Surrogate-model predictions for real and hypothetical materials (not first-principles results):

ML-DFT-r2SCAN gives NbNiPt [No. 40] a plasma energy of 4.01 eV. ML-DFT-r2SCAN gives Sc7Ga4Ni12Pt [No. 21] a plasma energy of 2.94 eV. ML-DFT-r2SCAN gives V2TiIr3 [Immm] a plasma energy of 3.65 eV. ML-DFT-r2SCAN predicts that Ca2CuGa [No. 26] has a plasma energy of 3.44 eV.